{"formula": "a-ZrO2 with a crystalline HfMoC2 metal gate, with 2 interfacial O atoms per nm²", "xc": "ML-r2SCAN", "remark": "a learned potential made the glass", "rigid work of separation [J/m2]": 4.1}
{"formula": "a-SiO2 with a crystalline vanadium metal gate", "xc": "ML-r2SCAN", "remark": "a learned potential made the glass", "rigid work of separation [J/m2]": 2.9}
{"formula": "a-HfO2 with a CdTi metal gate", "xc": "ML-r2SCAN", "remark": "a learned potential made the glass", "rigid work of separation [J/m2]": 2.1}
{"formula": "a-ZrO2 with a crystalline Hf3AlN4 metal gate, with 4.5 interfacial O atoms per nm²", "xc": "ML-r2SCAN", "remark": "a learned potential made the glass", "rigid work of separation [J/m2]": 5.5}
{"formula": "a-ZrO2 with a Pd3Ta metal gate", "xc": "ML-r2SCAN", "remark": "a learned potential made the glass", "rigid work of separation [J/m2]": 1.7}
{"formula": "Zr3Bi on amorphous SiO2", "xc": "ML-r2SCAN", "remark": "a learned potential made the glass", "rigid work of separation [J/m2]": 0.9}
{"formula": "a-Al2O3 with a crystalline W3Ir metal gate, with 4.5 interfacial O atoms per nm²", "xc": "ML-r2SCAN", "remark": "a learned potential made the glass", "rigid work of separation [J/m2]": 2.1}
{"formula": "largely disordered Re3Pt on amorphous HfO2", "xc": "ML-r2SCAN", "remark": "a learned potential made the glass", "rigid work of separation [J/m2]": 2.3}
{"formula": "a-ZrO2 with a crystalline NbAlN2 metal gate", "xc": "ML-r2SCAN", "remark": "a learned potential made the glass", "rigid work of separation [J/m2]": 3.1}
{"formula": "a-SiO2 with a Cu3Ir metal gate", "xc": "ML-r2SCAN", "remark": "a learned potential made the glass", "rigid work of separation [J/m2]": 0.6}
{"formula": "crystalline ZrRuN2 on amorphous ZrO2 with 2 O/nm² between them", "xc": "ML-r2SCAN", "remark": "a learned potential made the glass", "rigid work of separation [J/m2]": 4.1}
{"formula": "a-Al2O3 with a crystalline tantalum trialuminide metal gate, with 7 interfacial O atoms per nm²", "xc": "ML-r2SCAN", "remark": "a learned potential made the glass", "rigid work of separation [J/m2]": 2.0}